ML-r²SCAN+rVV10 predicts that non-crystalline GaOxNy (O:N = 38:62) (remark: a learned potential made the glass) has a gravimetric density of 5.35 g cm⁻³.
ML-r²SCAN+rVV10 gives non-crystalline SiCaYOxNy (Si:Ca:Y = 62:22:16, O:N = 53:47) (remark: a learned potential made the glass) a gravimetric density of 3.29 g cm⁻³.
ML-r²SCAN+rVV10 predicts that non-crystalline Ga13Ge54Te33 (remark: a learned potential made the glass) has a gravimetric density of 5.39 g cm⁻³.
ML-r²SCAN+rVV10 predicts that amorphous Hf42P36Si22 oxide (remark: a learned potential made the glass) has a gravimetric density of 4.81 g cm⁻³.
ML-r²SCAN+rVV10 gives non-crystalline Te0.75P0.25 (remark: a learned potential made the glass) a gravimetric density of 5.20 g cm⁻³.
ML-r²SCAN+rVV10 gives non-crystalline In8Nb54S28Se10 (remark: a learned potential made the glass) a gravimetric density of 6.71 g cm⁻³.
ML-r²SCAN+rVV10 predicts that non-crystalline Nb0.57Zr0.43O2.285 (remark: a learned potential made the glass) has a gravimetric density of 4.88 g cm⁻³.
ML-r²SCAN+rVV10 predicts that non-crystalline SiAlOxNy (Si:Al = 61:39, O:N = 82:18) (remark: a learned potential made the glass) has a gravimetric density of 2.69 g cm⁻³.
ML-r²SCAN+rVV10 predicts that non-crystalline Zr0.94La0.06O1.97 (remark: a learned potential made the glass) has a gravimetric density of 5.57 g cm⁻³.
ML-r²SCAN predicts that a-Al3Ni80Si17 (remark: a learned potential made the glass) has a gravimetric density of 8.06 g cm⁻³.
ML-r²SCAN+rVV10 predicts that amorphous Si45Mg38K17 oxide (remark: a learned potential made the glass) has a gravimetric density of 2.55 g cm⁻³.
ML-r²SCAN+rVV10 gives amorphous Hf56Zn38Ti6 oxide (remark: a learned potential made the glass) a gravimetric density of 8.09 g cm⁻³.
ML-r²SCAN+rVV10 predicts that non-crystalline Ge5P2Se89Te4 (remark: a learned potential made the glass) has a gravimetric density of 4.23 g cm⁻³.
ML-r²SCAN+rVV10 predicts that non-crystalline Al0.39Ti0.36Hf0.25O1.805 (remark: a learned potential made the glass) has a gravimetric density of 5.32 g cm⁻³.
ML-r²SCAN+rVV10 predicts that non-crystalline Te0.84Nb0.12Bi0.04O2.04 (remark: a learned potential made the glass) has a gravimetric density of 5.60 g cm⁻³.
ML-r²SCAN+rVV10 predicts that non-crystalline As58Ge24Se18 (remark: a learned potential made the glass) has a gravimetric density of 4.80 g cm⁻³.
ML-r²SCAN predicts that a-B23Co73Ga4 (remark: a learned potential made the glass) has a gravimetric density of 8.29 g cm⁻³.
ML-r²SCAN+rVV10 gives amorphous Ni20As25Ga15Se40 (remark: a learned potential made the glass) a gravimetric density of 5.05 g cm⁻³.
ML-r²SCAN+rVV10 predicts that amorphous Si19Ga5Nb76 (remark: a learned potential made the glass) has a gravimetric density of 7.52 g cm⁻³.
ML-r²SCAN+rVV10 predicts that amorphous SiO2-TiO2-ZrO2 (molar ratio 62:26:12) (remark: a learned potential made the glass) has a gravimetric density of 2.85 g cm⁻³.
ML-r²SCAN+rVV10 predicts that amorphous Ge59In41 oxynitride with 55% N (remark: a learned potential made the glass) has a gravimetric density of 5.77 g cm⁻³.
ML-r²SCAN predicts that a-Co85Hf9Ta6 (remark: a learned potential made the glass) has a gravimetric density of 10.55 g cm⁻³.
ML-r²SCAN+rVV10 predicts that amorphous Si57Al35B8 oxynitride with 19% N (remark: a learned potential made the glass) has a gravimetric density of 2.61 g cm⁻³.
ML-r²SCAN+rVV10 predicts that non-crystalline Si0.4Al0.37B0.23O1.7 (remark: a learned potential made the glass) has a gravimetric density of 2.36 g cm⁻³.
ML-r²SCAN+rVV10 gives non-crystalline ZrHfOxNy (Zr:Hf = 89:11, O:N = 92:8) (remark: a learned potential made the glass) a gravimetric density of 5.99 g cm⁻³.
ML-r²SCAN+rVV10 predicts that non-crystalline Al0.43Mg0.2Hf0.2Ti0.17O1.585 (remark: a learned potential made the glass) has a gravimetric density of 4.89 g cm⁻³.
ML-r²SCAN+rVV10 predicts that amorphous Hf33Zn67 (remark: a learned potential made the glass) has a gravimetric density of 10.30 g cm⁻³.
ML-r²SCAN+rVV10 predicts that amorphous Y61Hf39 oxide (remark: a learned potential made the glass) has a gravimetric density of 6.87 g cm⁻³.
ML-r²SCAN+rVV10 gives non-crystalline Sc0.48Si0.31Al0.21O1.655 (remark: a learned potential made the glass) a gravimetric density of 3.18 g cm⁻³.
ML-r²SCAN+rVV10 predicts that non-crystalline In55S45 (remark: a learned potential made the glass) has a gravimetric density of 5.31 g cm⁻³.
ML-r²SCAN+rVV10 gives amorphous Al oxynitride with 13% N (remark: a learned potential made the glass) a gravimetric density of 3.14 g cm⁻³.
ML-r²SCAN gives non-crystalline Ga7Na7P82Zr4 (remark: a learned potential made the glass) a gravimetric density of 3.23 g cm⁻³.